RaZnAsF [P4/nmm] by ML-DFT-r2SCAN → DOS effective mass m*_DOS (holes) 2.48 mₑ
FrSiBSe5 [P-1] by ML-r²SCAN+rVV10 → DOS effective mass m*_DOS (holes) 2.88 mₑ
CsCd(OCN)3 [Pnma] by ML-DFT-r2SCAN → DOS effective mass m*_DOS (holes) 14.0 mₑ
kesterite Cu2ZnGeTe4 by ML-DFT-r2SCAN → DOS effective mass m*_DOS (holes) 0.80 mₑ
C16H12CoN6Sn2 [C2/c] by ML-r²SCAN+rVV10 → DOS effective mass m*_DOS (holes) 8.7 mₑ
Cu2CaO4 [I4_1/a] by ML-DFT-r2SCAN → DOS effective mass m*_DOS (holes) 14.0 mₑ
Ni2Rh2O5 [C2/m] by ML-r²SCAN+U → DOS effective mass m*_DOS (holes) 4.1 mₑ
Rb2PbCaCl6 [P21/c] by ML-r²SCAN+rVV10 → DOS effective mass m*_DOS (holes) 4.3 mₑ
SrThGeAs4Se5S8 [P2/c] by ML-r²SCAN+rVV10 → DOS effective mass m*_DOS (holes) 2.52 mₑ
GeSb [C2/m] by ML-r²SCAN+rVV10 → DOS effective mass m*_DOS (holes) 0.58 mₑ
RbPtCdH6 [P-4] by ML-DFT-r2SCAN → DOS effective mass m*_DOS (holes) 3.20 mₑ
KLiOsBr6 [P312] by ML-r²SCAN+rVV10 → DOS effective mass m*_DOS (holes) 6.6 mₑ
C14H28CoK2O20 [P-1] by ML-r²SCAN+U+rVV10 → DOS effective mass m*_DOS (holes) 10.0 mₑ
Cs2CaZrSe4 [P2/m] by ML-r²SCAN+rVV10 → DOS effective mass m*_DOS (holes) 1.06 mₑ
Rb2TlPaF8 [I-4m2] by ML-DFT-r2SCAN → DOS effective mass m*_DOS (holes) 6.1 mₑ
CdTcCl6 [Pca21] by ML-r²SCAN+rVV10 → DOS effective mass m*_DOS (holes) 7.2 mₑ